Machine-learning estimates, not calculations

Q: What does ML-estimated r²SCAN+rVV10 give for a monoclinic BiVO4 (010)/tetragonal Cu2ZnGeS4 (001) stack?
A: The work of separation is 0.77 J/m².

Q: What does ML-estimated r²SCAN+rVV10 give for I4/mmm In(110) on Pm-3m SrZrO3(110) (remark: this method failed a lab check: work of separation)?
A: The work of separation is 0.68 J/m².

Task: estimate the ML-estimated r²SCAN+rVV10 result for P63/mmc Ru(0001) on P2/c YTaO4(001) (remark: this method failed a lab check: work of separation).
Answer: work of separation 1.42 J/m²

Task: estimate the ML-estimated r²SCAN+rVV10 result for a rhombohedral Pd20Te7 (01-12)/tetragonal CuInSe2 (110) stack (remark: this method failed a lab check: work of separation).
Answer: work of separation 1.02 J/m²

Q: What does ML-estimated r²SCAN+rVV10 give for a cubic SrPd2 (100)/cubic LaRu2 (100) stack?
A: The work of separation is 3.15 J/m².

Task: estimate the ML-estimated r²SCAN+rVV10 result for a cubic SrO (100)/monoclinic PbTi3O7 (001) stack.
Answer: work of separation 1.19 J/m²

Q: What does ML-estimated r²SCAN+rVV10 give for a hexagonal TiSe (10-10)/trigonal Pr2O3 (0001) stack (remark: this method failed a lab check: work of separation)?
A: The work of separation is 0.88 J/m².

Q: What does ML-estimated r²SCAN+rVV10 give for Pm-3m BaMoO3(100) on Pm-3n Nb3Pt(100)?
A: The work of separation is 3.3 J/m².

Task: estimate the ML-estimated r²SCAN+rVV10 result for a rhombohedral TlBiS2 (10-14)/tetragonal CdZnTe2 (100) [zincblende (110)] stack.
Answer: work of separation 0.51 J/m²

Task: estimate the ML-estimated r²SCAN+rVV10 result for Ba(110) on ZrSiO4(101) (zircon structure) (remark: this method failed a lab check: a work of adhesion's change between two substrates).
Answer: work of separation 1.38 J/m²

Task: estimate the ML-estimated r²SCAN+rVV10 result for a tetragonal NbAs (001)/tetragonal RuIn3 (001) stack (remark: this method failed a lab check: work of separation).
Answer: work of separation 2.87 J/m²

Task: estimate the ML-estimated r²SCAN+rVV10 result for the ζ-Fe2N-structured V2C (110)–La (111) interface (remark: this method has passed no lab check, and failed one on pairs that react).
Answer: work of separation 3 J/m²

Q: What does ML-estimated r²SCAN+rVV10 give for an orthorhombic IrGe (001)/orthorhombic HfSi2 (021) stack?
A: The work of separation is 3.02 J/m².

Q: What does ML-estimated r²SCAN+rVV10 give for Pm-3m TiRu(110) on I-42d AgGaS2(101) (remark: this method failed a lab check: work of separation)?
A: The work of separation is 2.51 J/m².

Task: estimate the ML-estimated r²SCAN+rVV10 result for a trigonal SiTe2 (01-11)/cubic CoSi2 (111) stack.
Answer: work of separation 1.16 J/m²

Q: What does ML-estimated r²SCAN+rVV10 give for P-31c Ti3O(10-10) on P63/mmc ZrNi3(0001)?
A: The work of separation is 3.71 J/m².